Estimates, from a fitted model

Columns: ML-estimated bandgap [eV]; ML-estimated melting temperature T_m [K]; ML-estimated bulk modulus [GPa]; ML-estimated atomic volume [Å³]
Pr$_2$GdIn$_2$FeO$_9$, 2.5 1900 170 13.03
Ti$_{0.97}$Fe$_{0.03}$O$_2$ (titanium iron oxide), 3.1 2000 210 10.73
S$_{0.04}$Te$_{0.96}$, 0.41 660 20 33.6
Cs0.8Rb0.2Cl, 7.9 890 18 35.6
Na2Li2Si2P2Se9, 2.4 810 26 23.8
Mn$_2$Os$_2$O$_7$ (manganese osmium oxide), 0.62 1600 170 11.11
CsDyMgTe$_3$ (cesium dysprosium magnesium telluride), 2.1 1400 20 36.9
Sr2Ni0.72Zn0.28MoO6, 2.2 1900 150 12.21
Cd$_3$As$_{0.93}$P$_{1.07}$, 0.23 1100 60 23.8
Gd2CaO4, 5.3 2300 110 14.41
Tl$_2$GeSe$_3$, 1.4 730 20 29.0
Te0.66Se0.34, 0.74 650 20 30.6
Ga$_{0.79}$In$_{0.21}$N$_{0.059}$Sb$_{0.941}$, 0.43 870 58 28.4
Zn3CrN3, 1.3 1600 160 11.28
Pb2Ge4O9F2, 4.1 1300 90 13.09
BaAl$_2$Se$_4$ (barium aluminum selenide), 4.2 1500 32 28.5
Li$_2$EuSiSe$_4$ (I$\bar{4}$2m, no. 121), 2.4 1200 39 23.3
F$_2$, 6.1 78 4.0 15.15
TlGdSe$_2$ (thallium gadolinium selenide), 1.6 1500 41 29.0
Sr$_2$PN$_3$ (Cmc2$_1$, no. 36), 3.4 1800 100 14.58
LiBi0.7In0.3Te2, 0.38 950 28 29.1
KAu0.95Tb0.05N4O12, 3.0 460 15 14.19
BaTa2S6, 1.5 1500 43 23.9
Y$_4$Sn$_3$Se$_{12}$ (yttrium tin selenide), 1.0 1400 46 25.7
La$_{1.88}$Nd$_{0.12}$VNiO$_6$, 0.49 2000 150 12.05
Tb3FeO6 (Cmc21), 2.8 2200 160 13.46
K$_{10}$Zn$_4$Si$_4$S$_{17}$, 3.9 1100 25 25.3
In$_{0.24}$Sc$_{2.76}$BrO$_4$, 4.8 2200 110 14.71
BaLi$_2$GeS$_{3.4}$O$_{0.6}$, 3.8 1300 46 20.8
Tl$_{1.8}$Cs$_{0.2}$TeBr$_6$, 2.1 730 17 33.9
cadmium nitride (Cd$_3$N$_2$), 0.41 1200 110 15.48
Al$_{0.95}$Ga$_{0.05}$As (aluminum gallium arsenide), 2.2 1800 74 22.6